Machine-learning estimates, not calculations

According to ML-estimated r2SCAN+rVV10, Cmcm Zr3AlN(021) with a Cmcm NbB(001) overlayer has a work of separation of 4.35 J/m².

According to ML-estimated r2SCAN+rVV10, R-3 CaPtF6(01-12) with a Fd-3m Si(110) overlayer has a work of separation of 2.34 J/m².

At the ML-estimated r2SCAN+rVV10 level, P6/mmm AlB2(0001) on P63/mmc Be(0001) shows a work of separation of 2.75 J/m².

At the ML-estimated r2SCAN+rVV10 level, I41md NbAs(001) on P6/mmm ScB2(0001) shows a work of separation of 5.18 J/m².

According to ML-estimated r2SCAN+rVV10, Fd-3m LaRu2(111) on Fm-3m Co2FeGa(100) has a work of separation of 3.17 J/m².

At the ML-estimated r2SCAN+rVV10 level, P4/mmm TiAl(101) on Pm-3n V3Sn(100) shows a work of separation of 3.58 J/m².

According to ML-estimated r2SCAN+rVV10, P-3m1 BaMg2As2(0001) with a P-3m1 ThCu2P2(10-11) overlayer has a work of separation of 1.03 J/m².

According to ML-estimated r2SCAN+rVV10, I-42d ZnSnAs2(110) with a R-3c GaF3(11-20) overlayer has a work of separation of 0.55 J/m².

According to ML-estimated r2SCAN+rVV10, P42/mnm MgF2(110) on Fm-3m Li2Te(110) has a work of separation of 0.84 J/m².

According to ML-estimated r2SCAN+rVV10, Pt(001) on SnO(001) (litharge structure) (remark: this method failed a lab check: a work of adhesion's change between two substrates) has a work of separation of 2.55 J/m².

According to ML-estimated r2SCAN+rVV10, F-43m BAs(111)B with a Pm-3n V3Si(111) overlayer (remark: this method failed a lab check: work of separation) has a work of separation of 3.46 J/m².

At the ML-estimated r2SCAN+rVV10 level, Fm-3m Xe(100) with a R-3m PtCoO2(11-20) overlayer (remark: this method failed a lab check: work of separation) shows a work of separation of 0.31 J/m².

According to ML-estimated r2SCAN+rVV10, Pa-3 FeS2(100) with a Pm-3m FeNi3(100) overlayer (remark: this method failed a lab check: work of separation) has a work of separation of 2.69 J/m².

According to ML-estimated r2SCAN+rVV10, the Ta(110)–PtSi(210) (MnP type) interface (remark: this method has passed no lab check, and failed one on pairs that react) has a work of separation of 3.78 J/m².

At the ML-estimated r2SCAN+rVV10 level, the Cu(111)–YTaO4(−111) (M′-fergusonite type) interface (remark: this method failed a lab check: a work of adhesion's change between two substrates) shows a work of separation of 0.74 J/m².

According to ML-estimated r2SCAN+rVV10, the Cr(110)–ZrSi(210) (FeB type) interface (remark: this method has passed no lab check, and failed one on pairs that react) has a work of separation of 3.41 J/m².

At the ML-estimated r2SCAN+rVV10 level, the Pt(001)–ReB2(10−10) (rhenium diboride type) interface (remark: this method has passed no lab check, and failed one on pairs that react) shows a work of separation of 5.26 J/m².

According to ML-estimated r2SCAN+rVV10, I4_1/amd WB(001) with an I4/mcm Mo2B(101) overlayer has a work of separation of 4.7 J/m².

According to ML-estimated r2SCAN+rVV10, Fm-3m Ir(100) on I4/mmm Cs2HgO2(101) (remark: this method failed a lab check: work of separation) has a work of separation of 0.51 J/m².

At the ML-estimated r2SCAN+rVV10 level, P-4m2 InGaSb2(112) [zincblende (110)] with an I4/mmm La2BiO2(103) overlayer (remark: this method failed a lab check: work of separation) shows a work of separation of 0.73 J/m².

At the ML-estimated r2SCAN+rVV10 level, Fm-3m ScS(100) with a Pm-3m YbIn(100) overlayer shows a work of separation of 1.39 J/m².

At the ML-estimated r2SCAN+rVV10 level, P6_3/mmc Hf2S(0001) with a P6_3/mmc Ru(10-10) overlayer shows a work of separation of 5.5 J/m².

According to ML-estimated r2SCAN+rVV10, P6_3/m Nb3Se4(10-10) with a Pm-3n W(110) overlayer has a work of separation of 2.76 J/m².

At the ML-estimated r2SCAN+rVV10 level, P63/mmc Be(0001) on I-42d CaGeN2(110) (remark: this method failed a lab check: work of separation) shows a work of separation of 1.65 J/m².

According to ML-estimated r2SCAN+rVV10, P-4m2 AlInAs2(100) [zincblende (110)] with a F-43m AlSb(100) overlayer has a work of separation of 1.34 J/m².

At the ML-estimated r2SCAN+rVV10 level, P6/mmm ScB2(11-20) on Ibam SiS2(010) (remark: this method failed a lab check: work of separation) shows a work of separation of 1.07 J/m².

At the ML-estimated r2SCAN+rVV10 level, Cmce BaB2Se6(001) with a Fm-3m NiSi2(110) overlayer (remark: this method failed a lab check: work of separation) shows a work of separation of 0.37 J/m².

According to ML-estimated r2SCAN+rVV10, the La(001)–SrO-terminated SrTiO3(001) (cubic perovskite type) interface (remark: this method failed a lab check: a work of adhesion's change between two substrates) has a work of separation of 1.07 J/m².

At the ML-estimated r2SCAN+rVV10 level, Pna2_1 BiInO3(100) with an I4_1/a BaWO4(001) overlayer shows a work of separation of 0.87 J/m².

According to ML-estimated r2SCAN+rVV10, P6_3mc PbI2(0001) [4H polytype] with a P6_3/mmc WB2(0001) overlayer (remark: this method failed a lab check: work of separation) has a work of separation of 1.14 J/m².

At the ML-estimated r2SCAN+rVV10 level, P2_13 FeSi(100) with a R-3m NaRhO2(10-14) overlayer shows a work of separation of 2.76 J/m².

According to ML-estimated r2SCAN+rVV10, P42/ncm AuBr(001) on Pm-3m SrZrO3(100) has a work of separation of 0.34 J/m².